monoclinic B1 N6 P3 (C2, #5); ML-r2SCAN; shear modulus: 130 GPa